Surrogate-model predictions

When N occupying one O site and the S-on-O substitution side by side in polar orthorhombic HfO2 is calculated with estimated HSE06, the stabilization energy of the pair in N_O(-1) + S_O(-2) → N_O–S_O(-3) is -0.01 eV.